Calculated results with some random noise added

{"formula": "monoclinic HfO2", "sg": "P2_1/c", "case": "Ca_{Hf}-Ti_{Hf}", "xc": "approximate HSE06", "remark": "the host may rearrange around Ca_Hf–Ti_Hf(+1); the host may rearrange around Ca_Hf–Ti_Hf(0)", "(1+/0) charge transition level above the VBM [eV]": 0.58}
{"formula": "monoclinic ZrO2", "case": "F_{O}-Ti_{Zr}", "xc": "approximate HSE06", "(1+/0) charge transition level above the VBM [eV]": 4.03}
{"formula": "HfZrO4", "sg": "Pc", "case": "W on Hf's site next to interstitial H, an ordered alloy", "xc": "approximate HSE06", "(1+/0) charge transition level above the VBM [eV]": 3.95}
{"formula": "diamond cubic Si", "sg": "Fd-3m", "case": "Au on Si's site next to Se on Si's site", "xc": "approximate HSE06", "(2+/1+) charge transition level above the VBM [eV]": 0.54}